Estimates from a network trained on simulations (not simulated directly)

We ran ML-r2SCAN with HSE06's shift on non-crystalline Ge–As–Sb–S (5 at.% Ge, 12 at.% As, 16 at.% Sb and 67 at.% S) (remark: a learned potential made the glass; this method failed a lab check) and found that its estimated band gap energy by the Tauc method is 2.07 eV.
When non-crystalline boron gallium oxide (Ga/(B+Ga) = 0.17) is calculated with ML-r2SCAN with HSE06's shift (remark: a learned potential made the glass; this method failed a lab check), the estimated band gap energy by the Tauc method is 6.40 eV.
When non-crystalline Si-Hf-O-N (cation ratio Si:Hf = 87:13, N/(N+O) = 0.49) is calculated with ML-r2SCAN with HSE06's shift (remark: a learned potential made the glass; this method failed a lab check), the estimated band gap energy by the Tauc method is 4.22 eV.
When non-crystalline Te0.54Hf0.28Ta0.18Ox is calculated with ML-r2SCAN with HSE06's shift (remark: a learned potential made the glass; this method failed a lab check), the estimated band gap energy by the Tauc method is 3.88 eV.
We ran ML-r2SCAN with HSE06's shift on amorphous Hf43Zr34Ba23 oxide (remark: a learned potential made the glass; this method failed a lab check) and found that its estimated band gap energy by the Tauc method is 5.35 eV.
When non-crystalline Hf0.51Y0.36Al0.13Ox is calculated with ML-r2SCAN with HSE06's shift (remark: a learned potential made the glass; this method failed a lab check), the estimated band gap energy by the Tauc method is 5.56 eV.
When non-crystalline Sn–Si–Sb–S (42 at.% Sn, 22 at.% Si, 13 at.% Sb and 23 at.% S) is calculated with ML-r2SCAN with HSE06's shift (remark: a learned potential made the glass; this method failed a lab check), the estimated band gap energy by the Tauc method is 0.37 eV.
When non-crystalline In–Se–S (36 at.% In, 43 at.% Se and 21 at.% S) is calculated with ML-r2SCAN with HSE06's shift (remark: a learned potential made the glass; this method failed a lab check), the estimated band gap energy by the Tauc method is 1.46 eV.
We ran ML-r2SCAN with HSE06's shift on non-crystalline Ta0.67Te0.33Ox (remark: a learned potential made the glass; this method failed a lab check) and found that its estimated band gap energy by the Tauc method is 4.15 eV.
We ran ML-r2SCAN with HSE06's shift on amorphous Ta69B19Si12 oxide (remark: a learned potential made the glass; this method failed a lab check) and found that its estimated band gap energy by the Tauc method is 4.83 eV.
We ran ML-r2SCAN with HSE06's shift on non-crystalline Ge–Te–Se (4 at.% Ge, 81 at.% Te and 15 at.% Se) (remark: a learned potential made the glass; this method failed a lab check) and found that its estimated band gap energy by the Tauc method is 0.56 eV.
We ran ML-r2SCAN with HSE06's shift on non-crystalline Al0.71Ba0.22Si0.07Ox (remark: a learned potential made the glass; this method failed a lab check) and found that its estimated band gap energy by the Tauc method is 5.64 eV.
We ran ML-r2SCAN with HSE06's shift on amorphous Zr67Hf33 oxynitride with 24% N (remark: a learned potential made the glass; this method failed a lab check) and found that its estimated band gap energy by the Tauc method is 3.57 eV.
When non-crystalline Zr-Hf-O-N (cation ratio Zr:Hf = 81:19, N/(N+O) = 0.22) is calculated with ML-r2SCAN with HSE06's shift (remark: a learned potential made the glass; this method failed a lab check), the estimated band gap energy by the Tauc method is 3.59 eV.
When amorphous Al67Ti23Si10 oxide is calculated with ML-r2SCAN with HSE06's shift (remark: a learned potential made the glass; this method failed a lab check), the estimated band gap energy by the Tauc method is 4.38 eV.
We ran ML-r2SCAN with HSE06's shift on non-crystalline Al0.69Nb0.2Hf0.11Ox (remark: a learned potential made the glass; this method failed a lab check) and found that its estimated band gap energy by the Tauc method is 4.45 eV.
We ran ML-r2SCAN with HSE06's shift on non-crystalline Ta0.63Zr0.37Ox (remark: a learned potential made the glass; this method failed a lab check) and found that its estimated band gap energy by the Tauc method is 4.74 eV.
We ran ML-r2SCAN with HSE06's shift on non-crystalline Al0.48La0.36Te0.16Ox (remark: a learned potential made the glass; this method failed a lab check) and found that its estimated band gap energy by the Tauc method is 4.41 eV.
When amorphous Ta37Zr33Ti17Hf13 oxide is calculated with ML-r2SCAN with HSE06's shift (remark: a learned potential made the glass; this method failed a lab check), the estimated band gap energy by the Tauc method is 4.47 eV.
We ran ML-r2SCAN with HSE06's shift on non-crystalline MgGaOx (Mg:Ga = 84:16) (remark: a learned potential made the glass; this method failed a lab check) and found that its estimated band gap energy by the Tauc method is 3.88 eV.
We ran ML-r2SCAN with HSE06's shift on non-crystalline In–Te–Se (47 at.% In, 22 at.% Te and 31 at.% Se) (remark: a learned potential made the glass; this method failed a lab check) and found that its estimated band gap energy by the Tauc method is 0.80 eV.
We ran ML-r2SCAN with HSE06's shift on non-crystalline ScTiOx (Sc:Ti = 78:22) (remark: a learned potential made the glass; this method failed a lab check) and found that its estimated band gap energy by the Tauc method is 4.54 eV.
When non-crystalline In0.6Si0.23Ga0.17Ox is calculated with ML-r2SCAN with HSE06's shift (remark: a learned potential made the glass; this method failed a lab check), the estimated band gap energy by the Tauc method is 2.87 eV.
When non-crystalline Ca0.41Si0.31Al0.28Ox is calculated with ML-r2SCAN with HSE06's shift (remark: a learned potential made the glass; this method failed a lab check), the estimated band gap energy by the Tauc method is 6.02 eV.